Properties predicted by machine learning for materials that may not exist (not simulated directly)

crystal  space group  method  ΘD [K]
orthorhombic AlPdEr  No. 62  ML-r2SCAN  255